# Learned estimates of DFT results for possibly hypothetical materials (not calculations)

compound	space group	case	theory	defect formation enthalpy ΔHf [eV]
Hf2CN	R-3m	neutral N vacancy, N-rich	ML-r2SCAN	3.76
VSb2Te4	R-3m	neutral missing Te atom (Va_Te), tellurium-rich environment	ML-r2SCAN+rVV10	1.77
ZnTa2N4	P41212	neutral missing N atom (VN), nitrogen-rich environment	ML-r2SCAN	2.26
Sc4BiS2	R-3m	neutral Sc vacancy, Sc-rich	ML-r2SCAN+rVV10	1.04
ZnGaPS	R3m	neutral missing S atom (VS), sulfur-rich environment	ML-r2SCAN+rVV10	4.01
InCoIr	Pnma	neutral missing In atom (VIn), indium-rich environment	ML-r2SCAN	1.74
Fe3C	C2221	neutral missing C atom (VC), carbon-rich environment	ML-r2SCAN	0.18
Sr6Mg2P2Te5	P-3m1	neutral missing Te atom (VTe), tellurium-rich environment	ML-r2SCAN+rVV10	4.56
MoIrTeO6	P-31c	neutral missing Mo atom (VMo), molybdenum-rich environment	ML-r2SCAN	3.21
Ca8InTeAsSe8	I-4	neutral missing Se atom (VSe), selenium-rich environment	ML-r2SCAN+rVV10	2.98
BaSn3In3	Pmmn	neutral missing In atom (VIn), indium-rich environment	ML-r2SCAN	0.43
Cd2SeS	P3m1	neutral Se vacancy, Se-rich	ML-r2SCAN+rVV10	2.73
Y2TaNbGe2	P-4m2	neutral missing Ge atom (VGe), germanium-rich environment	ML-r2SCAN	4.12
CuGdO(PO4)	Pnma	neutral missing Cu atom (VCu), copper-rich environment	ML-r2SCAN	2.93
ZrNbHgC	P63mc	neutral missing Nb atom (VNb), niobium-rich environment	ML-r2SCAN	3.74
ErRh2Si2	P4/nmm	neutral missing Si atom (VSi), silicon-rich environment	ML-r2SCAN	2.05
TiFeAl	Imma	neutral missing Ti atom (VTi), titanium-rich environment	ML-r2SCAN	3.35
SrTa2V2O11	Cm	neutral O vacancy, O-rich	ML-r2SCAN	4.41
Rh5F3	Pbcm	neutral missing Rh atom (VRh), rhodium-rich environment	ML-r2SCAN	0.41
NaCl-type LiH	-	neutral missing H atom (VH), hydrogen-rich environment	ML-r2SCAN	1.99
Co2VO4	P4122	neutral O vacancy, O-rich	ML-r2SCAN	4.42
CaCoF4	I41/a	neutral Ca vacancy, Ca-rich	ML-r2SCAN+U	11.50
Rb4Sr7W7Cl2O29	P-1	neutral missing O atom (VO), oxygen-rich environment	ML-HSE06	4.83
SrAg2Se2	P-3m1	neutral Se vacancy, Se-rich	ML-r2SCAN+rVV10	2.69
TaVSn	F-43m	neutral V vacancy, V-rich	ML-r2SCAN	2.13
LaEr3S6	P21/m	neutral S vacancy, S-rich	ML-r2SCAN	3.70
H10B2N2	Pc	neutral H vacancy, H-rich	ML-r2SCAN+rVV10	1.51
ZrMg2	Fd-3m	neutral Zr vacancy, Zr-rich	ML-r2SCAN	2.45
Dy3Lu3Cu2O2	Pmma	neutral missing Dy atom (VDy), dysprosium-rich environment	ML-r2SCAN	2.21
Ba2Pt3SnO12	C2221	neutral missing O atom (VO), oxygen-rich environment	ML-r2SCAN	0.18
SrAl4	I4/mmm	neutral missing Sr atom (VSr), strontium-rich environment	ML-r2SCAN	2.80
YFe11Si	Imm2	neutral missing Fe atom (VFe), iron-rich environment	ML-r2SCAN	1.63